Crystal  Theory  Remark  Work of separation [J/m²]
Pd(001) on V-ended VB2(0001) (aluminium diboride structure)  ML-r2SCAN+rVV10  this method failed a lab check  5.5
Li(110) on KCl(110) (rock salt structure)  ML-r2SCAN+rVV10  this method failed a lab check  0.3
Sc(0001) on Ta2O5(110) (B-type pentoxide structure)  ML-r2SCAN+rVV10  this method failed a lab check  3.0
Ag (111) in contact with HfSi<sub>2</sub> (111)  ML-r2SCAN+rVV10  this method failed a lab check  1.9